Surrogate-model predictions

ML-r2SCAN+rVV10 gives Fm-3m Ir2P(111) on Pm-3m SrHg(111) an ideal work of separation (W_sep) of 2 J m-2.
ML-r2SCAN+rVV10 gives Fm-3m MgO(100) on P-43m Cu3TaTe4(100) an ideal work of separation (W_sep) of 0.6 J m-2.
ML-r2SCAN+rVV10 gives β′-TaRu (110) grown on rhombohedral Ti₅Al₂C₃ (0001) an ideal work of separation (W_sep) of 5 J m-2.
ML-r2SCAN+rVV10 gives R3m Sb2TeSe2(0001) on Pmn21 Cu2ZnSiS4(010) an ideal work of separation (W_sep) of 0.3 J m-2.
ML-r2SCAN+rVV10 predicts that hexagonal NbN (10-11) grown on monoclinic AlNbO₄ (001) (remark: this method failed a lab check: work of separation) has an ideal work of separation (W_sep) of 2 J m-2.
ML-r2SCAN+rVV10 gives Pa-3 PdAs2(111) on P63/mmc Ta2AlC(0001) an ideal work of separation (W_sep) of 3.7 J m-2.
ML-r2SCAN+rVV10 predicts that orthorhombic MoO₃ (100) grown on tetragonal Ga₂AsP (100) [zincblende (110)] has an ideal work of separation (W_sep) of 0.5 J m-2.
ML-r2SCAN+rVV10 gives tetragonal MoO₂ (101) grown on trigonal CaMg₂Bi₂ (10-11) (remark: this method failed a lab check: work of separation) an ideal work of separation (W_sep) of 1.2 J m-2.
ML-r2SCAN+rVV10 predicts that tetragonal Nb₃Si₂ (110) grown on orthorhombic Ag₂GeO₃ (001) (remark: this method failed a lab check: work of separation) has an ideal work of separation (W_sep) of 3.3 J m-2.
ML-r2SCAN+rVV10 gives rhombohedral Y₂C (0001) grown on tetragonal PdHg (101) an ideal work of separation (W_sep) of 2.8 J m-2.
ML-r2SCAN+rVV10 predicts that cubic Cu₃Au (110) grown on tetragonal AgInS₂ (101) (remark: this method failed a lab check: work of separation) has an ideal work of separation (W_sep) of 1.5 J m-2.
ML-r2SCAN+rVV10 predicts that monoclinic Ba₂Bi₂O₅ (100) grown on tetragonal Zr₃GeO₈ (101) has an ideal work of separation (W_sep) of 1.2 J m-2.
ML-r2SCAN+rVV10 predicts that I4/m Nb21S8(110) on F-43m CuCl(110) (remark: this method failed a lab check: work of separation) has an ideal work of separation (W_sep) of 2.5 J m-2.
ML-r2SCAN+rVV10 gives NiAs-type RhTe (10-10) grown on trigonal CaMg₂Sb₂ (0001) (remark: this method failed a lab check: work of separation) an ideal work of separation (W_sep) of 0.6 J m-2.
ML-r2SCAN+rVV10 gives rhombohedral RbDyO₂ (0001) grown on orthorhombic Ag₂SO₄ (001) an ideal work of separation (W_sep) of 0.5 J m-2.
ML-r2SCAN+rVV10 predicts that tetragonal SrGa₄ (112) grown on B2 PrMg (100) has an ideal work of separation (W_sep) of 2 J m-2.
ML-r2SCAN+rVV10 gives tetragonal CdSnAs₂ (110) grown on orthorhombic CaCl₂ (110) an ideal work of separation (W_sep) of 0.3 J m-2.
ML-r2SCAN+rVV10 predicts that tetragonal BaO₂ (001) grown on rock-salt KI (100) has an ideal work of separation (W_sep) of 0.3 J m-2.
ML-r2SCAN+rVV10 predicts that cubic ZnSe (110) grown on monoclinic Gd₃BiO₃ (100) has an ideal work of separation (W_sep) of 1 J m-2.
ML-r2SCAN+rVV10 predicts that Pnma HfSi(210) on Pnma MoGe2(101) has an ideal work of separation (W_sep) of 2.8 J m-2.
ML-r2SCAN+rVV10 gives cubic TmAu (111) grown on hexagonal LaSeF (0001) (remark: this method failed a lab check: work of separation) an ideal work of separation (W_sep) of 1.7 J m-2.
ML-r2SCAN+rVV10 gives α-SrUO₄ (01-12) grown on rhombohedral AgScO₂ (01-12) an ideal work of separation (W_sep) of 0.9 J m-2.
ML-r2SCAN+rVV10 predicts that tetragonal ZrSiS (001) grown on cubic Ir (100) has an ideal work of separation (W_sep) of 2.5 J m-2.
ML-r2SCAN+rVV10 gives bcc Mo (110) grown on fcc Co (111) an ideal work of separation (W_sep) of 5.2 J m-2.
ML-r2SCAN+rVV10 predicts that tetragonal Ta₄N₅ (001) grown on tetragonal TaAs (001) has an ideal work of separation (W_sep) of 3.5 J m-2.
ML-r2SCAN+rVV10 predicts that TiAl (101) on a SnO2-ended BaSnO₃ (001) substrate (remark: this method failed a lab check: a work of adhesion's change between two substrates) has a separation work of 3.1 J m-2.
ML-r2SCAN+rVV10 predicts that Fm-3m Pt(110) on Pnma Cr3C2(100) has an ideal work of separation (W_sep) of 5.3 J m-2.
ML-r2SCAN+rVV10 predicts that hexagonal Ta₂GaC (0001) grown on fcc Pt (110) has an ideal work of separation (W_sep) of 6.2 J m-2.
ML-r2SCAN+rVV10 predicts that bcc Nb (110) grown on half-Heusler TmNiSb (100) (remark: this method failed a lab check: work of separation) has an ideal work of separation (W_sep) of 2.9 J m-2.
ML-r2SCAN+rVV10 gives cubic NiAl (110) grown on rhombohedral GaF₃ (10-14) (remark: this method failed a lab check: work of separation) an ideal work of separation (W_sep) of 1.5 J m-2.
ML-r2SCAN+rVV10 predicts that Hf (0001) on a N-ended Ta₂N (11−21) substrate (remark: this method has passed no lab check, and failed one on pairs that react) has a separation work of 4.5 J m-2.
ML-r2SCAN+rVV10 predicts that hexagonal Nb₂GaC (0001) grown on cubic Si (110) (remark: this method failed a lab check: work of separation) has an ideal work of separation (W_sep) of 4.2 J m-2.